Calculated results with some random noise added

According to approximate HSE06, a nearest-neighbor pair of tungsten at a hafnium site and carbon at an oxygen site in monoclinic HfO2 [P21/c] (remark: some electrons of C_O–W_Hf(-4) may be the host's own; C_O–W_Hf can rearrange into a lower defect) has an energy lowering upon pairing, C_O(-2) + W_Hf(-1) + e⁻ → C_O–W_Hf(-4) of -0.49 eV.

At the approximate HSE06 level, N on S's site next to O on S's site in 2H-MoS2 [P63/mmc] shows a binding energy (positive if they attract) (N_S(-1) + O_S(0) → N_S–O_S(-1)) of 0.06 eV.

According to approximate HSE06, an extra, interstitial O atom beside F replacing a C atom in 4H-SiC has a charge-neutral pair binding energy of 5.36 eV.

At the approximate HSE06 level, one As atom in place of a host Si atom next to substitutional Ga on the Si site in silicon shows an equilibrium binding energy at the valence band's top of 0.62 eV.

At the approximate HSE06 level, a missing oxygen atom beside a carbon atom occupying an oxygen site in α-Al2O3 [R-3c] (remark: the host may rearrange around C_O–v_O(+8); C_O–v_O(+8) may not be converged; C_O(+6) may not be converged) shows a binding energy of the complex formed via C_O(+6) + v_O(+2) → C_O–v_O(+8) of -3.55 eV.

At the approximate HSE06 level, the nearest-neighbour pair of the Si-on-La substitution and one H atom in an interstitial position in A-type La2O3 shows a binding energy (positive if they attract) (Si_La(+1) + H_i(+1) → Si_La–H_i(+2)) of 0.66 eV.

According to approximate HSE06, In substituting for Ga as a nearest neighbour of the Ca-on-Ga substitution in β-Ga2O3 has a binding energy for E_F pinned at the conduction band's bottom of -0.06 eV.

According to approximate HSE06, C in place of one O atom paired with a K atom at an interstitial site in low quartz (SiO2) (remark: C_O–K_i(+3) may not be converged; the host may rearrange around C_O–K_i(+3)) has a binding energy (positive if they attract) (C_O(+2) + K_i(+1) → C_O–K_i(+3)) of -0.92 eV.

According to approximate HSE06, a nearest-neighbor pair of Sn at a Zn site and a S_O substitution in wurtzite ZnO has a binding energy (positive if they attract) (between neutral defects) of -0.1 eV.

According to approximate HSE06, C occupying one O site in the first coordination shell of N occupying one O site in HfZrO4 [Pc] (an ordered alloy) (remark: a level of C_O–N_O may be missing) has a binding energy of the -3 complex of -0.4 eV.

At the approximate HSE06 level, a N atom at an interstitial site next to a N atom at an interstitial site in wurtzite GaN shows a neutral complex dissociation energy of 1.46 eV.

According to approximate HSE06, the C_Si-V_Si complex in beta-Si3N4 (remark: the host may rearrange around C_Si–v_Si(-1); C_Si–v_Si can rearrange into a lower defect; v_Si can rearrange into a lower defect) has a stabilization energy of the pair in C_Si(0) + v_Si(-1) → C_Si–v_Si(-1) of 2.14 eV.